Mg2Sc5Zn4Pt2 [P4/mmm] by ML-r²SCAN => compression modulus 85 GPa
titanium tantalum gallium carbide TiTa<sub>3</sub>Ga<sub>2</sub>C<sub>2</sub> [P3m1] by ML-r²SCAN => compression modulus 196 GPa